Approximate values: calculated results with some random noise added.

What does approximate r2SCAN+rVV10 with HSE06 band edges give for the conduction-band offset (MgAl₂C₂ minus RbAgO) of tetragonal RbAgO (100) covered by trigonal MgAl₂C₂ (0001)? about 1.6 eV.
Modelling tetragonal zinc diphosphide (001) covered by cubic boron nitride (100) with approximate r2SCAN+rVV10 with HSE06 band edges, one finds that the conduction-band offset (BN minus ZnP₂) is about 2.02 eV.
Approximate r2SCAN+rVV10 with HSE06 band edges conduction-band offset (Nb₂O₅ minus MoSe₂) for C2/c Nb2O5(100) on P63/mmc MoSe2(0001): about -0.46 eV.
The approximate r2SCAN+rVV10 with HSE06 band edges number for the conduction-band offset (BaCu₂Se₂ minus Ag₂BaGeS₄) of Pnma BaCu2Se2(001) on I-42m Ag2BaGeS4(110) is about 0.03 eV.
We report the approximate r2SCAN+rVV10 with HSE06 band edges conduction-band offset (KLaTe₂ minus LiNbO₃) for rhombohedral lithium niobate (112̄0) covered by rhombohedral KLaTe₂ (101̄1) as 0.16 eV.
Approximate r2SCAN+rVV10 with HSE06 band edges | cubic nickel oxide (100) covered by rhombohedral germanium telluride (112̄0) | conduction-band offset (GeTe minus NiO) | about -2.78 eV
In approximate r2SCAN+rVV10 with HSE06 band edges, the conduction-band offset (CuSbS₂ minus Si₃Ge) associated with tetragonal Si₃Ge (110) [diamond structure (100)] covered by orthorhombic copper antimony disulfide (001) is about 0.59 eV.
The approximate r2SCAN+rVV10 with HSE06 band edges prediction for the conduction-band offset (Si₃Ge minus PbSe) of cubic lead selenide (110) covered by tetragonal Si₃Ge (112) [diamond structure (110)] is about 0.4 eV.
For the conduction-band offset (La₂O₃ minus GeSe) for orthorhombic germanium selenide (100) covered by trigonal lanthanum oxide (011̄1), the approximate r2SCAN+rVV10 with HSE06 band edges value is about 1.42 eV.
For a system consisting of orthorhombic CaPtO₃ (010) covered by orthorhombic Ba₃P₄ (010), the approximate r2SCAN+rVV10 with HSE06 band edges conduction-band offset (Ba₃P₄ minus CaPtO₃) is about -0.47 eV.
The approximate r2SCAN+rVV10 with HSE06 band edges data give the conduction-band offset (BaSiO₃ minus ZnTe) for cubic zinc telluride (110) covered by orthorhombic barium metasilicate (001) as about 2.3 eV.
Approximate r2SCAN+rVV10 with HSE06 band edges conduction-band offset (Ca₄Bi₂O minus ZnO) for hexagonal zinc oxide (101̄0) covered by tetragonal Ca₄Bi₂O (001): about 1.42 eV.
Modelling orthorhombic zinc monoarsenide (100) covered by hexagonal cadmium selenide (112̄0) with approximate r2SCAN+rVV10 with HSE06 band edges, one finds that the conduction-band offset (CdSe minus ZnAs) is -0.6 eV.
The approximate r2SCAN+rVV10 with HSE06 band edges prediction for the conduction-band offset (GaN minus Bi₂Te₃) of rhombohedral bismuth telluride (0001) covered by cubic gallium nitride (110) is about 1.6 eV.
The conduction-band offset (LaYO₃ minus Ba₃V₂O₈) obtained with approximate r2SCAN+rVV10 with HSE06 band edges for rhombohedral barium orthovanadate (0001) covered by orthorhombic lanthanum yttrium oxide (110) is 3.44 eV.
For the conduction-band offset (SrMg₂Bi₂ minus MoSe₂) of hexagonal molybdenum diselenide (0001) covered by trigonal SrMg₂Bi₂ (0001), approximate r2SCAN+rVV10 with HSE06 band edges yields 0.73 eV.
